Surrogate-model predictions

## beta-silicon nitride (space group P63/m, #176), La_Si–Zn_Si pair
estimated HSE06 results
remark: shallow levels aren't counted
trap depth E_c − E_t (-2/-3): 2.96 eV

## alpha-quartz silica, Cu_i–Li_i pair
surrogate HSE06 results
remark: shallow levels aren't counted
trap depth E_c − E_t (+3/+2): 6.89 eV

## θ-aluminum oxide, F_O–Cr_i pair
ML-estimated HSE06 results
remark: shallow levels aren't counted
trap depth E_c − E_t (+4/+3): 5.94 eV

## 4H-SiC (space group P63mc), Pt on C's site next to vanadium (V, which isn't a vacancy) on Si's site
surrogate HSE06 results
remark: shallow levels aren't counted
trap depth E_c − E_t (+2/+1): 2.64 eV

## diamond cubic silicon (space group Fd-3m, #227), pair made of a substitutional Al impurity and an interstitial vanadium atom
ML-HSE06 results
remark: shallow levels aren't counted
trap depth E_c − E_t (+2/+1): 1.12 eV

## α-quartz germania, W_Ge–K_i pair
ML-estimated HSE06 results
remark: shallow levels aren't counted
trap depth E_c − E_t (+1/-1): 0.75 eV